Surrogate-model predictions for materials that may not exist:

We ran ML-DFT-r2SCAN on a dilute Mn solute in W (space group Im-3m) and found that its enthalpy of solution from the pure element is 0.6 eV.

When ZnSi23 (space group Pm-3n) is calculated with ML-DFT-r2SCAN, the bulk elastic modulus is 85 GPa.

We ran ML-DFT-r2SCAN on the a-HfSiO₄–Ru₃Re interface (remark: a learned potential made the glass; this method failed a lab check) and found that its effective metal work function is 4.5 eV.

When tricalcium arsenate (space group P2₁/c, #14) is calculated with ML-DFT-r2SCAN, the static relative permittivity is 10.

When the Ga₅MgRh₃Zn(110) surface (space group P4/mmm, #123) is calculated with ML-DFT-r2SCAN, the γ_surf is 0.9 J/m².

When 4H-SiC with an a-Hf₀.₉Sr₀.₁O₁.₆₃P₀.₁₈ overlayer is calculated with ML-r2SCAN with hybrid band edges (remark: a learned potential made the glass; this method failed a lab check), the conduction band offset (CBO, Hf₀.₉Sr₀.₁O₁.₆₃P₀.₁₈ relative to 4H-SiC) is 0.9 eV.

When a-SiO₂/a-HfO₂ (oxide layer: 50% Lu + 50% W) is calculated with ML-DFT-r2SCAN (remark: a learned potential made the glass; this method failed a lab check; the HfO2 is largely crystalline), the ΔV_th is -0.10 V.

When magnesium-boron-carbon metallic glass (71 at.% Mg, 21 at.% B and 8 at.% C) is calculated with ML-DFT-r2SCAN (remark: a learned potential made the glass), the density is 2.1 g/cm3.

When a bismuth substitutional on oxygen in Ac₂O₁₄Pd₇S₅Sn (space group Ima2, #46) is calculated with ML-r2SCAN+rVV10 with HSE06 band edges (remark: further charges may be stable), the charge-state transition level (+1/0) referenced to the VBM is 0.7 eV.

When amorphous Si80Mg13Al7 oxide is calculated with ML-DFT-r2SCAN (remark: a learned potential made the glass), the static dielectric constant is 4.7.

We ran ML-r2SCAN with HSE06 band edges on a gallium monovacancy in Cu₃GaIn₂Se₆ (space group C2, #5) (growth conditions most conducive to defect formation) (remark: further charges may be stable) and found that its formation energy with the Fermi level at midgap is 1.8 eV.

When the BaNi₂Sb₂(101) surface (space group I4/mmm, #139) is calculated with ML-DFT-r2SCAN, the WF is 4.2 eV.

We ran ML-r2SCAN+U on CrCu₂Fe₂InO₄S₄ (space group Pc, #7) and found that its bulk elastic modulus is 85 GPa.

We ran ML-r2SCAN+rVV10 with HSE06 band edges on a P6₃/mmc Mo₂GaC(0001) contact to P6₃/mmc MoTe₂(0001) (remark: this method failed a lab check) and found that its Schottky barrier to the conduction band is 0.4 eV.

We ran ML-r2SCAN+rVV10 with HSE06 band edges on single-layer MoSSe (S side down) supported on TiC(100) (remark: this method failed a lab check) and found that its Schottky barrier to the conduction band is 0.4 eV.

When the Ge₃In₄Rh₃(103) surface (space group Fmmm, #69) is calculated with ML-r2SCAN+rVV10, the WF is 4.4 eV.

When AgAlMo2O8 (space group P-3m1) is calculated with ML-DFT-r2SCAN (remark: without LO-TO splitting), the highest Γ-point phonon frequency is 1021 cm-1.

We ran an ML model of the study of adsorption in HSE06 (starting from r2SCAN's structures) on the Co₂FeTi(100) surface (space group P4/mmm, #123) and found that its hydrogen adsorption energy calculated with the HSE06 hybrid functional is -0.9 eV.

We ran ML-r2SCAN+rVV10 with HSE06 band edges on Pnma IrGe(001) on Fm-3m NiO(100), fit 2 (remark: this method failed a lab check) and found that its Schottky barrier to the conduction band is 2.4 eV.

When the interface of Ge with GaAs₁₋ₓPₓ (x = 0.875) grown on AlP(001) is calculated with ML-HSE06 + spin-orbit coupling (remark: this method failed a lab check), the conduction band lineup (GaAs₀.₁₂₅P₀.₈₇₅ measured from Ge) is 0.2 eV.

We ran ML-DFT-r2SCAN on the CrNiOSc(101) surface (space group Pmm2, #25) and found that its γ_surf is 1.5 J/m².

When the ClNiO₄P(110) surface (space group C2/c, #15) is calculated with ML-DFT-r2SCAN, the γ_surf is 0.4 J/m².

When amorphous Al2Hf2O7 on GaAs is calculated with ML-r2SCAN with hybrid band edges (remark: a learned potential made the glass; this method failed a lab check), the conduction band offset (CBO, Al₂Hf₂O₇ relative to GaAs) is 2.3 eV.

We ran ML-r2SCAN+D3 on amorphous Sb22Ga7S52Se19 (remark: a learned potential made the glass) and found that its estimated electronic gap not counting tail states is 1.2 eV.